Neural-network predictions:

Calculations on Ga0.45Ta0.33Si0.12Sn0.1O1.94 glass with ML-r²SCAN+rVV10 (remark: a learned potential made the glass) yield a formation energy of -2.5 eV/atom. Calculations on amorphous Sn7S81Se12 with ML-r²SCAN+rVV10 (remark: a learned potential made the glass) yield a formation energy of 0.0 eV/atom. With ML-r²SCAN+rVV10, we obtain for Te0.8Si0.15Ge0.05O2 glass (remark: a learned potential made the glass) a formation energy of -1.4 eV/atom. Calculations on amorphous Al45Si28B19Ba8 oxide with ML-r²SCAN+rVV10 (remark: a learned potential made the glass) yield a formation energy of -3.0 eV/atom.